Machine-learning estimates, not calculations

Ba (110)/rutile-type OsO$_2$ (101) by ML-estimated r²SCAN+rVV10 (remark: this method has passed no lab check, and failed one on pairs that react) → separation work 2.42 J m-2
Fm-3m ZrO2(110) on P-3m1 SrMg2N2(0001) by ML-estimated r²SCAN+rVV10 → ideal work of separation (W$_{sep}$) 1.7 J m-2
rock-salt HoAs (100)/β-YSF (10$\bar{1}$0) by ML-estimated r²SCAN+rVV10 (remark: this method failed a lab check: work of separation) → ideal work of separation (W$_{sep}$) 0.65 J m-2
B2 TiTc (110)/stannite Ag$_2$ZnSnS$_4$ (001) by ML-estimated r²SCAN+rVV10 (remark: this method failed a lab check: work of separation) → ideal work of separation (W$_{sep}$) 2.88 J m-2
P-3m1 Ta2C(0001) on R-3 CaSnO3(01-12) by ML-estimated r²SCAN+rVV10 (remark: this method failed a lab check: work of separation) → ideal work of separation (W$_{sep}$) 2.8 J m-2
trigonal HfTe$_2$ (0001)/cubic TiIr$_3$ (111) by ML-estimated r²SCAN+rVV10 → ideal work of separation (W$_{sep}$) 1.35 J m-2
β-Ta$_2$N (10$\bar{1}$0)/orthorhombic AlGaN$_2$ (010) [wurtzite (10-10)] by ML-estimated r²SCAN+rVV10 (remark: this method failed a lab check: work of separation) → ideal work of separation (W$_{sep}$) 3.24 J m-2
β-K$_2$SO$_4$ (100)/rhombohedral Ba$_3$As$_2$O$_8$ (0001) by ML-estimated r²SCAN+rVV10 → ideal work of separation (W$_{sep}$) 0.68 J m-2
cubic LaPd$_3$ (100)/tetragonal NbPd$_3$ (001) by ML-estimated r²SCAN+rVV10 → ideal work of separation (W$_{sep}$) 4.55 J m-2
tetragonal Zr$_5$Te$_4$ (100)/rhombohedral LaAlO$_3$ (11$\bar{2}$0) by ML-estimated r²SCAN+rVV10 (remark: this method failed a lab check: work of separation) → ideal work of separation (W$_{sep}$) 0.7 J m-2
P63/mmc Ru(0001) on Pnma IrGe(011) by ML-estimated r²SCAN+rVV10 → ideal work of separation (W$_{sep}$) 3.74 J m-2
monoclinic Nb$_6$C$_5$ (11$\bar{1}$)/hexagonal Ta$_4$AlC$_3$ (0001) by ML-estimated r²SCAN+rVV10 → ideal work of separation (W$_{sep}$) 3.97 J m-2